Within ML-r2SCAN+rVV10, Al$_{7}$Ce$_{2}$Ge$_{6}$B (space group Pnnm) is found to have a shear elastic modulus of 58 GPa.

Within ML-r2SCAN, Zr6TiAl5Ga4Fe (space group P4/mmm) is found to have a shear elastic modulus of 73 GPa.